Output of a DFT surrogate:

CaPt4In (space group F-43m, #216) was studied in ML-PBEsol+SOC, where its ρ(300 K) equals 44.8 μΩ cm.
HfTi2Ni9 (space group Pm-3m) was studied in ML-r2SCAN, where its ρ(300 K) equals 17.0 μΩ cm.
Al3Zn2B6Rh4 (space group I4/mmm, #139) was studied in ML-PBEsol+SOC, where its ρ(300 K) equals 25.7 μΩ cm.
Within ML-PBEsol+SOC, Pt2HfGa (space group Fm-3m, #225) is found to have a ρ(300 K) of 74 μΩ cm.
Mg12NiAg10Ir (space group Immm) was studied in ML-r2SCAN, where its ρ(300 K) equals 7.5 μΩ cm.
Within ML-r2SCAN, Sr3MgPt8 (space group Cmmm, #65) is found to have a ρ(300 K) of 28.2 μΩ cm.
Within ML-r2SCAN, BaPtSi3 (space group I4mm) is found to have a ρ(300 K) of 24.9 μΩ cm.
Fe10Sn2P5 (space group F-43m, #216) was studied in ML-r2SCAN, where its ρ(300 K) equals 135 μΩ cm.